These calculated values have been blurred a little, so none is exact

The Sn_Hf-Y_Hf complex in monoclinic HfO2 [P21/c] was studied in approximate HSE06, where its Eb for Sn_Hf^{0} + Y_Hf^{-1} → (Sn_Hf-Y_Hf)^{-1} (energy cost of separating the pair) equals 0.09 eV.
Within approximate HSE06, the In_Ga-In_Ga complex in GaN is found to have an Eb for neutral pair from neutral constituents (energy cost of separating the pair) of -0.44 eV.